ML-r2SCAN+rVV10 with HSE06 band edges predicts that Dy on Ge's site in GeSeS (P21/c) (remark: further charges may be stable; 4f levels left out) has a (+1/0) defect level above the top of the valence band of 0.7 eV.
ML-DD-RSH-CAM predicts that a nitrogen-on-tellurium substitution in ordered Mg0.25Cd0.25Zn0.5Te (I-42m) (remark: further charges may be stable) has a (+1/0) defect level above the top of the valence band of 0.1 eV.
ML-r2SCAN with HSE06 band edges predicts that a barium-on-strontium substitution in Sr3Ta6Si4O26 (P-62m) (remark: further charges may be stable) has a (+1/0) defect level above the top of the valence band of 1.2 eV.
ML-HSE06 predicts that La on Ca's site in Ca2AgBiTe4 (Fmm2) (remark: further charges may be stable) has a (+1/0) defect level above the top of the valence band of 0.9 eV.
ML-HSE06 predicts that a palladium-on-indium substitution in InSbS3 (Pnma) (remark: further charges may be stable) has a (+1/0) defect level above the top of the valence band of 0.5 eV.
ML-r2SCAN+rVV10 with HSE06 band edges gives a germanium interstitial in BeGeAsP (Cc) (remark: further charges may be stable) a (+1/0) defect level above the top of the valence band of 0.9 eV.
ML-r2SCAN+rVV10 with HSE06 band edges gives a fluorine-on-selenium substitution in LaSe2 (lanthanum diselenide) (P2_1/c) (remark: further charges may be stable) a (+1/0) defect level above the top of the valence band of 0.3 eV.
ML-r2SCAN with HSE06 band edges gives an oxygen interstitial in SrIn2GeO6 (P-1) (remark: further charges may be stable) a (+1/0) defect level above the top of the valence band of 1.1 eV.